Q: What does ML-r2SCAN give for Ba5Ga2Sn in I4/mcm, No. 140?
A: The absorptive part of the interband relative permittivity at 1 eV is 17.7.

Task: estimate the ML-r2SCAN result for Mn4Ga2CAs in P-3m1, No. 164.
Answer: Poisson's ratio ν 0.229